Surrogate-model predictions for materials that may not exist.

crystal	space group	theory	remark	band gap pressure coefficient [meV/GPa]
trigonal NiPaAsS6	P312	ML-DFT (r2SCAN)	-	-17
trigonal SmCo3Fe4O12	P3	ML-r2SCAN+U	4f levels left out	-2
monoclinic CrH2P3O10	P21/c	ML-r2SCAN+U	-	40
monoclinic Sr2YbCuO6	P21/c	ML-DFT (r2SCAN)	-	9
MgZnS2	P3m1	ML-r2SCAN+rVV10	-	62
tetragonal CaHfSe2S	P4/mmm	ML-r2SCAN+rVV10	-	-40
triclinic Ca2Mg7F18	P-1	ML-DFT (r2SCAN)	-	71
BaSnBi2Sb2S8	P1	ML-r2SCAN+rVV10	-	-136
orthorhombic MoW3O8F8	Pmc21	ML-r2SCAN+rVV10	-	-47
monoclinic As2F7	C2/c	ML-r2SCAN+U	-	-31
AgAu2F8	P-1	ML-r2SCAN+rVV10	-	-19
triclinic MnSnF4	P-1	ML-DFT (r2SCAN)	-	-56
IO2F	P212121	ML-r2SCAN+rVV10	-	-42
GeSb2As2N7	Pbam	ML-r2SCAN+rVV10	-	-38
MgBe3N8O24	P-1	ML-DFT (r2SCAN)	-	8
tetragonal MgAu2O4	I41/a	ML-DFT (r2SCAN)	-	12
NaRuF6	P-31c	ML-DFT (r2SCAN)	-	-16
monoclinic Al4B2CO6	C2/c	ML-DFT (r2SCAN)	-	17
rhombohedral B12H14Te4	R3	ML-r2SCAN+rVV10	-	-137
triclinic C6H7ZnI2NO	P-1	ML-r2SCAN+rVV10	-	-78
orthorhombic C5H8LiNO4	P212121	ML-r2SCAN+rVV10	-	-18
monoclinic Zn2In2S5	P21	ML-DFT (r2SCAN)	-	39
triclinic Ba9Ga8Mo2As12	P-1	ML-DFT (r2SCAN)	-	-1
triclinic Zn7NiBi2W4O23	P1	ML-DFT (r2SCAN)	-	-25